Surrogate-model predictions

ML-predicted r2SCAN+rVV10 gives C2/m CoGe(100) on P63/mmc MoS2(0001) (remark: this method failed a lab check: work of separation) a W_sep of 0.65 J m⁻². ML-predicted r2SCAN+rVV10 predicts that Fd-3m YNi2(111) on Pm-3m YB6(111) has a W_sep of 2.61 J m⁻².